Machine-learning estimates for materials that may not exist:

With ML-r²SCAN+rVV10, we obtain for Si₂S₃ (C2/m) (temperature: 300) a mean κ_lat at room temperature with no phonon–isotope scattering (r2SCAN phonon BTE) of 4.0 W/mK.
Calculations on Zr16AlBiIr2W (I4mm) with ML-r²SCAN yield an ω_p of 2.60 eV.